Neural-network predictions for real and hypothetical materials

When Ra3TaNb3P2O18 (P21/c) is calculated with ML-r²SCANh, the static dielectric constant is 18.
We ran ML-r²SCAN+rVV10 on the (20-21) surface of HgGa2Se4 (P-3m1) and found that its ionisation energy is 5.5 eV.